Machine-learning estimates, not calculations

| Crystal | Symmetry | System | Theory | Result |
|---|---|---|---|---|
| zinc-blende GaAs | F-43m | substitutional Be on the Ga site directly beside Cu at an interstitial site | surrogate HSE06 | complex binding energy with E_F at the valence band's top 0.53 eV |
| antiferrodistortive SrTiO3 | - | Nb occupying one Ti site in the first coordination shell of B on the Ti sublattice | ML-estimated HSE06 | binding energy (attraction positive) for B_Ti(0) + Nb_Ti(+1) → B_Ti–Nb_Ti(+1) 0 eV |